Rough figures, taken from calculations and perturbed at random

Within approximate HSE06, a missing Zn atom in wurtzite ZnO is found to have a transition level above valence band (-1/-2) of 1.13 eV.
Within approximate r2SCAN, migration of interstitial Ar in Si3N4 (P63/m) (β-phase, charge 0) is found to have a rate-limiting migration barrier (along [0 0 1]) of 0.24 eV.
Within approximate HSE06, the Al_Sn-Sb_Sn pair in rutile SnO2 (P42/mnm) is found to have a binding energy (positive if they attract) (Al_Sn(0) + Sb_Sn(+1) → Al_Sn–Sb_Sn(+1)) of 0.02 eV.
S on Si's site next to interstitial Cl in silicon was studied in approximate HSE06 (remark: the host may rearrange around S_Si–Cl_i(-1); at or just beyond a band edge in HSE06), where its thermodynamic charge transition level (0/-1) from the valence band equals 1.29 eV.
Within approximate r2SCAN, S_Si–V_Si pair carrying total charge -2 in 4H-SiC is found to have a migration barrier (within the (0 0 1) plane) of 4.64 eV.
Within approximate HSE06, B on C's site next to B on C's site in C (Fd-3m) is found to have a 0/-1 charge-state transition energy above the VBM of 1.4 eV.
A vacancy on the O site paired with a V_Ti vacancy in anatase (TiO2) was studied in approximate HSE06 (remark: the host may rearrange around v_O–v_Ti(+1)), where its E(+1/-2) − E_VBM equals 2.08 eV.
Within approximate HSE06, a nearest-neighbor pair of interstitial H and Si in place of one Al atom in θ-Al2O3 (C2/m) is found to have an equilibrium binding energy at the valence band's top of -0.25 eV.